ML-r²SCAN+rVV10 predicts that CrC2 in C2/m has a ΔE_f of 0.15 eV per atom.